| crystal | method | remark | material density [g/cc] |
|---|---|---|---|
| a-Ti<sub>0.53</sub>Si<sub>0.28</sub>Y<sub>0.19</sub>O<sub>1.905</sub> | ML-r2SCAN+rVV10 | a learned potential made the glass | 3.73 |